Estimated by a model fitted to DFT

compound	method	remark	work of separation [J m-2]
Cmc21 WP2(010) on P63/mmc Dy(0001)	surrogate r2SCAN+rVV10	-	3.51
OsP₂(010) grown on zinc-blende BN(111)B	surrogate r2SCAN+rVV10	-	1.86
interface between Tl(0001) and Mo₂C(111)	surrogate r2SCAN+rVV10	this method has passed no lab check, and failed one on pairs that react	1.93
LuIr₂(111) grown on Li(110)	surrogate r2SCAN+rVV10	-	2.79